# A fitted model's guesses (not first-principles results)

formula; space group; system; functional; remark; result
Co2 Ge1 Si3 Ta2; P6̄m2, #187; -; ML-DFT-HSE06; -; predicted Eg 0.00 eV
1L-GaSe/TaC(100) interface; -; -; ML-r²SCAN+rVV10; -; work per unit area to rigidly separate the interface 0.61 J/m²
Er4 F1 Na5 O16 Si4; I4̄, #82; at 300 K; ML-DFT-r2SCAN; -; lattice thermal conductivity κ_pure of isotopically pure material 1.84 W/m·K
1L-GaSe/Ru(112̄0) interface; -; -; ML-r²SCAN+rVV10 with HSE06 band edges; this method failed a lab check; Schottky barrier height for electrons 1.04 eV
I4 K2 Sn1; Cmmm, #65; -; ML-r²SCAN+rVV10; -; heat of formation -1.18 eV/atom
LiBaSnTaO6; P-1; -; ML-DFT-r2SCAN; -; high-frequency dielectric constant ε∞ (r2SCAN) 3.98
As1 Be1 P1 Sn1; I2₁2₁2₁, #24; Al_Sn center; ML-r²SCAN with HSE06 band edges; further charges may be stable; acceptor level (-/0) above Ev 0.02 eV
Zn impurity in Au at T = 500 K; -; -; ML-DFT-r2SCAN; -; free energy change per solute atom on segregation from the bulk to grain boundaries -0.18 eV
Al2 Ga1 N3; Cc, #9; aluminum–gallium anti-site defect pair, charge: 0; ML-DFT-r2SCAN; -; swap energy ΔE_swap for two nearby atoms 0.00 eV
Au3Rh on amorphous SiO2; -; -; ML-DFT-r2SCAN; "a learned potential made the glass; this method failed a lab check"; gate electrode EWF 4.91 eV
Y2Mn5Zn9Co15; R-3m; -; ML-DFT-r2SCAN; -; modulus of rigidity (G) 62 GPa
Al0.375Ga0.625P0.6875Sb0.3125/Ge on Ge0.9Sn0.1(001); -; -; ML-HSE06 with spin–orbit coupling; this method failed a lab check; conduction band offset of Ge with respect to Al₀.₃₇₅Ga₀.₆₂₅P₀.₆₈₇₅Sb₀.₃₁₂₅ -0.21 eV